Rough figures, taken from calculations and perturbed at random.

In approximate HSE06 + spin-orbit coupling, the barrier height for electrons going from In0.75Al0.25As to In0.875Ga0.125As associated with In0.75Al0.25As/In0.875Ga0.125As on InP(001) is about -0.34 eV.
For the CaSnO3/YLuO3 heterojunction (substrate: KTaO3(001)) (remark: this method failed a lab check: barrier for electrons), the barrier height for electrons going from CaSnO3 to YLuO3 at the approximate dielectric-dependent hybrid + spin-orbit coupling level of theory is about 3.01 eV.
The approximate HSE06 + spin-orbit coupling barrier height for electrons going from AlAs to Si0.09375Ge0.90625 for the AlAs/SiGe (90.625% Ge) heterojunction (substrate: GaAs(110)) (remark: this method failed a lab check: barrier for electrons) is about -0.08 eV.
At the approximate dielectric-dependent hybrid + spin-orbit coupling level, the barrier height for electrons going from K0.5Na0.5Ta0.5Nb0.5O3 to AgTa0.5Nb0.5O3 for K0.5Na0.5Ta0.5Nb0.5O3/AgTa0.5Nb0.5O3 on K0.5Na0.5Ta0.5Nb0.5O3(001) (remark: this method failed a lab check: barrier for electrons) is about -0.2 eV.
What does approximate HSE06 + spin-orbit coupling give for the barrier height for electrons going from In0.25Ga0.75As to AlAs of the InGaAs (25% In)/AlAs heterojunction (substrate: GaAs(001))? 0.22 eV.
For a system consisting of the KTaO3/KNbO3 heterojunction (substrate: CaSnO3(001)) (remark: this method failed a lab check: barrier for electrons), the approximate dielectric-dependent hybrid + spin-orbit coupling barrier height for electrons going from KTaO3 to KNbO3 is about -0.8 eV.
With exchange and correlation described by approximate dielectric-dependent hybrid + spin-orbit coupling, the barrier height for electrons going from β-Al0.5Ga1.5O3 to β-Al1.25In0.5Ga0.25O3 for the β-(Al0.25Ga0.75)2O3/β-Al1.25In0.5Ga0.25O3 heterojunction (substrate: β-Al0.25Ga1.75O3(001)) is -0.10 eV.
With the approximate dielectric-dependent hybrid + spin-orbit coupling functional, the barrier height for electrons going from β-Ga2O3 to β-Al1.5Ga0.5O3 for the β-Ga2O3/β-(Al0.75Ga0.25)2O3 heterojunction (substrate: β-Al0.5Ga1.5O3(−201)) works out to about 1.2 eV.
Note on the GaAs/GaAsP (31.25% P) heterojunction (substrate: GaAs(001)): barrier height for electrons going from GaAs to GaAs0.6875P0.3125 with approximate HSE06 + spin-orbit coupling is about 0.18 eV.
The approximate HSE06 + spin-orbit coupling number for the barrier height for electrons going from InP to In0.3125Al0.6875As of InP/In0.3125Al0.6875As on In0.3125Al0.6875As(001) is 0.52 eV.
